ML estimates:

## Mo(100)–ML Bi<sub>2</sub>Te<sub>3</sub> interface
ML-r2SCAN+rVV10 with HSE06 band edges results
remark: this method failed a lab check
electron barrier height: -0.63 eV

## Pb(100)–ML TiS<sub>3</sub> interface
ML-r2SCAN+rVV10 with HSE06 band edges results
remark: this method failed a lab check
electron barrier height: 0.20 eV

## monolayer HfSe2 on Os(0001)
ML-r2SCAN+rVV10 with HSE06 band edges results
remark: this method failed a lab check
electron barrier height: 0.32 eV

## V(110)–ML SnO interface
ML-r2SCAN+rVV10 with HSE06 band edges results
remark: this method failed a lab check
electron barrier height: 1.65 eV

## Rh(100)–ML PdS<sub>2</sub> interface
ML-r2SCAN+rVV10 with HSE06 band edges results
remark: this method failed a lab check
electron barrier height: 0.78 eV

## monolayer PdSe2 on PdBi2
ML-r2SCAN+rVV10 with HSE06 band edges results
remark: this method failed a lab check
electron barrier height: 0.62 eV

## Y(10-10)–ML Sb<sub>2</sub>Te<sub>3</sub> interface
ML-r2SCAN+rVV10 with HSE06 band edges results
remark: this method failed a lab check
electron barrier height: 0.02 eV

## Pd(110)–ML PtS<sub>2</sub> interface
ML-r2SCAN+rVV10 with HSE06 band edges results
remark: this method failed a lab check
electron barrier height: 1.22 eV

## monolayer BiOCl on Ru(10-11)
ML-r2SCAN+rVV10 with HSE06 band edges results
remark: this method failed a lab check
electron barrier height: -0.31 eV

## monolayer MoSe2 on Y(0001)
ML-r2SCAN+rVV10 with HSE06 band edges results
remark: this method failed a lab check
electron barrier height: 0.71 eV

## Pt(110)–ML InSe interface
ML-r2SCAN+rVV10 with HSE06 band edges results
remark: this method failed a lab check
electron barrier height: 0.59 eV

## Sb(01-12)–ML WS<sub>2</sub> interface
ML-r2SCAN+rVV10 with HSE06 band edges results
remark: this method failed a lab check
electron barrier height: 0.52 eV

## Tl(0001)–ML MoS<sub>2</sub> interface
ML-r2SCAN+rVV10 with HSE06 band edges results
remark: this method failed a lab check
electron barrier height: 0.22 eV

## Nb(100)–ML Sb<sub>2</sub>Te<sub>3</sub> interface
ML-r2SCAN+rVV10 with HSE06 band edges results
remark: this method failed a lab check
electron barrier height: -0.05 eV

## Re(10-10)–ML h-BN interface
ML-r2SCAN+rVV10 with HSE06 band edges results
remark: this method failed a lab check
electron barrier height: 2.43 eV

## In(101)–ML HfS<sub>2</sub> interface
ML-r2SCAN+rVV10 with HSE06 band edges results
remark: this method failed a lab check
electron barrier height: 0.24 eV

## PdTe<sub>2</sub>–ML PtSe<sub>2</sub> interface
ML-r2SCAN+rVV10 with HSE06 band edges results
remark: this method failed a lab check
electron barrier height: 0.75 eV

## Td-WTe<sub>2</sub>–ML MoSe<sub>2</sub> interface
ML-r2SCAN+rVV10 with HSE06 band edges results
remark: this method failed a lab check
electron barrier height: 0.84 eV

## monolayer SnS2 on Tl(0001)
ML-r2SCAN+rVV10 with HSE06 band edges results
remark: this method failed a lab check
electron barrier height: 0.15 eV

## WSi<sub>2</sub>(110)–ML Sb<sub>2</sub>Te<sub>3</sub> interface
ML-r2SCAN+rVV10 with HSE06 band edges results
remark: this method failed a lab check
electron barrier height: -0.22 eV

## HfN(100)–ML MoTe<sub>2</sub> interface
ML-r2SCAN+rVV10 with HSE06 band edges results
remark: this method failed a lab check
electron barrier height: 0.50 eV

## monolayer HfSe2 on TaC(100)
ML-r2SCAN+rVV10 with HSE06 band edges results
remark: this method failed a lab check
electron barrier height: 0.19 eV

## TiC(100)–ML ZrSe<sub>2</sub> interface
ML-r2SCAN+rVV10 with HSE06 band edges results
remark: this method failed a lab check
electron barrier height: 0.25 eV

## Al(100)–ML PtSe<sub>2</sub> interface
ML-r2SCAN+rVV10 with HSE06 band edges results
remark: this method failed a lab check
electron barrier height: 0.94 eV

## Rh(111)–ML WSSe (Se side down) interface
ML-r2SCAN+rVV10 with HSE06 band edges results
remark: this method failed a lab check
electron barrier height: 1.14 eV

## Au(111)–ML Bi<sub>2</sub>Se<sub>3</sub> interface
ML-r2SCAN+rVV10 with HSE06 band edges results
remark: this method failed a lab check
electron barrier height: -0.69 eV

## Os(10-10)–ML WSSe (Se side down) interface
ML-r2SCAN+rVV10 with HSE06 band edges results
remark: this method failed a lab check
electron barrier height: 1.01 eV

## As(0001)–ML SnO interface
ML-r2SCAN+rVV10 with HSE06 band edges results
remark: this method failed a lab check
electron barrier height: 2.04 eV

## Rh(111)–ML ZrS<sub>2</sub> interface
ML-r2SCAN+rVV10 with HSE06 band edges results
remark: this method failed a lab check
electron barrier height: 0.64 eV

## Pb(100)–ML GeS interface
ML-r2SCAN+rVV10 with HSE06 band edges results
remark: this method failed a lab check
electron barrier height: 0.88 eV

## Nb(110)–ML MoSSe (Se side down) interface
ML-r2SCAN+rVV10 with HSE06 band edges results
remark: this method failed a lab check
electron barrier height: 0.88 eV

## NiSi<sub>2</sub>(111)–ML PdSe<sub>2</sub> interface
ML-r2SCAN+rVV10 with HSE06 band edges results
remark: this method failed a lab check
electron barrier height: 0.98 eV